Neural-network predictions for materials that may not exist (not first-principles results):

C₃GeO₈ (No. 71), vacant O site, in the growth regime where the defect forms most readily by ML-r²SCAN with HSE06 band edges (remark: further charges may be stable) → formation energy (EF = Eg/2) 2.15 eV
Cs₇AsTe₂ (No. 11), N substituting for Te by an ML model of the study of a defect (r²SCAN, against HSE06's band edges) (remark: further charges may be stable) → E_form (mid-gap Fermi level, growth conditions favoring the defect) 2.68 eV
Cd2GeP4 (Pnma), Si on P's site, in the growth that favours it most by ML-r²SCAN with HSE06 band edges (remark: further charges may be stable) → formation energy (EF = Eg/2) 0.90 eV
ordered Mg₀.₂₅Zn₀.₇₅Se (No. 121), As substituting for Se, in the growth regime where the defect forms most readily by ML-r²SCAN with HSE06 band edges (remark: further charges may be stable) → formation energy (EF = Eg/2) 0.82 eV
thallium calcium selenide (Tl₂CaSe₂) (No. 166), Na substituting for Ca by an ML model of the study of a defect (r²SCAN+rVV10, against HSE06's band edges) (remark: further charges may be stable) → E_form (mid-gap Fermi level, growth conditions favoring the defect) -0.83 eV
Hg₂Be₂FAlTe₆ (No. 2), H interstitial by an ML model of the study of a defect (r²SCAN+rVV10, against HSE06's band edges) (remark: further charges may be stable) → E_form (mid-gap Fermi level, growth conditions favoring the defect) 1.40 eV
CdGeAs2 (I-42d), C on As's site, in the growth that favours it most by ML-r²SCAN+rVV10 with HSE06 band edges (remark: further charges may be stable) → formation energy (EF = Eg/2) 2.50 eV
Cu₂CdSnTeS₃ (No. 8), Mg substituting for Cu, in the growth regime where the defect forms most readily by ML-r²SCAN+rVV10 with HSE06 band edges (remark: further charges may be stable) → formation energy (EF = Eg/2) 0.59 eV
ordered Mg₀.₇₅Hg₀.₂₅S (No. 215), Bi substituting for S by an ML model of the study of a defect (r²SCAN, against HSE06's band edges) (remark: further charges may be stable) → E_form (mid-gap Fermi level, growth conditions favoring the defect) 3.75 eV
BaCO₃ (No. 62), Cu interstitial, in the growth regime where the defect forms most readily by ML-r²SCAN with HSE06 band edges (remark: further charges may be stable) → formation energy (EF = Eg/2) 2.56 eV
gallium telluride (Ga₂Te₃) (No. 9), Zn substituting for Te, in the growth regime where the defect forms most readily by ML-r²SCAN+rVV10 with HSE06 band edges (remark: further charges may be stable) → formation energy (EF = Eg/2) 2.04 eV
magnesium titanium oxide (MgTiO₃) (No. 148), Cl substituting for O, in the growth regime where the defect forms most readily by ML-r²SCAN with HSE06 band edges (remark: further charges may be stable) → formation energy (EF = Eg/2) 0.76 eV